Crystal & Symmetry & Functional & Remark & Result \\
\hline
Br5 C15 Ge16 O3 & P$\bar{1}$ & ML-r²SCAN+rVV10 & - & heat of formation -0.18 eV/atom \\
Bi$_3$Os gate on amorphous SiO$_2$ & - & ML-r2SCAN meta-GGA & a learned potential made the glass & unrelaxed W$_{sep}$ 0.04 J/m^2 \\